| Compound | Space group | Theory | Result |
|---|---|---|---|
| C19H13IN2O2 | Cm, no. 8 | ML-HSE | ε_∞ 3.17 |
| InZn2CuS4 | I-4, no. 82 | ML-r²SCANh | ε_∞ 5.97 |
| Zr2S5H2 | P2_1/c, no. 14 | ML-r²SCAN | ε_elec from r2SCAN 6.34 |
| Tc5Ba6O16 | Cmce, no. 64 | ML-HSE | ε_∞ 5.26 |
| Zn(HSeO3)2·4H2O | C2/c | ML-HSE | ε_∞ 2.54 |
| Fe2PaVO8 | I-4m2 | ML-r²SCAN+U and HSE06 | ε_∞ 5.50 |
| LaIn3As2S6 | P3c1 | ML-r²SCAN and r²SCAN+rVV10 | ε_∞ 8.2 |
| Er2SrO4 | Pnma, no. 62 | ML-r²SCAN | ε_∞ 3.87 |
| Ga3Mg2Ge2BP8 | P1, no. 1 | ML-r²SCAN | ε_elec from r2SCAN 9.3 |
| C6H6N4O3Pb | P-1, no. 2 | ML-HSE | ε_∞ 3.24 |
| ordered Ga0.5Sc0.5N | Imm2, no. 44 | ML-r²SCAN | ε_elec from r2SCAN 6.25 |
| SnInAl2RbSb4 | P2_1/c, no. 14 | ML-r²SCAN and r²SCAN+rVV10 | ε_∞ 11.5 |